Estimates for ideal, clean interfaces

surrogate r2SCAN+rVV10 gives an orthorhombic BaAg2(112)/cubic YPt2(110) stack a work of separation W_sep of 2.27 J/m^2. surrogate r2SCAN+rVV10 predicts that I41md NbP(103) on Pm-3m AuZn(110) has a work of separation W_sep of 1.85 J/m^2. surrogate r2SCAN+rVV10 gives P-3m1 Mg3Sb2(10-11) on P63/mmc SrAgP(10-10) a work of separation W_sep of 0.91 J/m^2. surrogate r2SCAN+rVV10 gives an orthorhombic ZrSi2(001)/hexagonal Tc(10-10) stack a work of separation W_sep of 3.89 J/m^2. surrogate r2SCAN+rVV10 gives a hexagonal Y5Si3(10-10)/rhombohedral PdCoO2(01-12) stack a work of separation W_sep of 3.33 J/m^2. surrogate r2SCAN+rVV10 predicts that P-62m Pt2Ge(10-10) on Ama2 Sr2GeSe4(010) (remark: this method failed a lab check: work of separation) has a work of separation W_sep of 1.03 J/m^2. surrogate r2SCAN+rVV10 gives a tetragonal CoPt(100)/rhombohedral CdCl2(0001) stack (remark: this method failed a lab check: work of separation) a work of separation W_sep of 0.47 J/m^2. surrogate r2SCAN+rVV10 gives a monoclinic Pt3Si(10-1)/orthorhombic YGe3(010) stack a work of separation W_sep of 3.43 J/m^2. surrogate r2SCAN+rVV10 predicts that a trigonal V6C5(0001)/orthorhombic Ni3B(010) stack has a work of separation W_sep of 5.68 J/m^2. surrogate r2SCAN+rVV10 gives C2221 Y3TaO7(010) on Pnma CaTiO3(010) a work of separation W_sep of 1.27 J/m^2. surrogate r2SCAN+rVV10 predicts that a tetragonal HfSiS(001)/trigonal GaAsO4(01-12) stack (remark: this method failed a lab check: work of separation) has a work of separation W_sep of 0.51 J/m^2. surrogate r2SCAN+rVV10 predicts that a TiSi2(021) (Cmcm)/rhombohedral YOF(01-12) stack (remark: this method failed a lab check: work of separation) has a work of separation W_sep of 0.82 J/m^2. surrogate r2SCAN+rVV10 predicts that a tetragonal TiAl3(101)/hexagonal TaSi2(10-11) stack has a work of separation W_sep of 3.24 J/m^2. surrogate r2SCAN+rVV10 predicts that a tetragonal NbRu(111)/tetragonal TaNi2(110) stack has a work of separation W_sep of 4.93 J/m^2. surrogate r2SCAN+rVV10 gives a hexagonal Zr(10-11)/tetragonal La2BiO2(103) stack a work of separation W_sep of 2.14 J/m^2. surrogate r2SCAN+rVV10 predicts that a hexagonal C(0001)/cubic CoSi(100) stack has a work of separation W_sep of 0.35 J/m^2.